Estimated by a model fitted to DFT

Q: What does ML-estimated HSE06 give for the Nb_Hf-Cu_i complex in monoclinic HfO2 (space group P21/c)?
A: The binding energy evaluated at the conduction band's bottom is 0.2 eV.

Q: What does ML-predicted r2SCAN give for interstitial P atoms with charge 0 in SiC (4H)?
A: The rate-limiting migration barrier is 1.43 eV.